| Crystal | Symmetry | Case | Method | Remark | Result |
|---|---|---|---|---|---|
| scandium aluminum nitride (ScAl3N4) | Cm, monoclinic | N_{i} | ML-HSE06 | further charges may be stable | charge-state transition level (0/+1) referenced to the VBM 1.69 eV |
| Al4GeAs2Se | P-42m | - | ML-r²SCAN+rVV10 | - | r2SCAN-BTE orientationally averaged lattice thermal conductivity at 300 K in the isotopically pure limit 45 W/m·K |
| GaAs/Al0.8125Ga0.1875Sb interface, coherently strained to (110)-oriented Ge | - | - | ML-HSE06 + SOC | this method failed a lab check | E_c(Al0.8125Ga0.1875Sb) - E_c(GaAs) -0.15 eV |
| La2BGa2 | P4/mbm | (201) surface | ML-r2SCAN | - | surface energy per unit area 0.82 J/m^2 |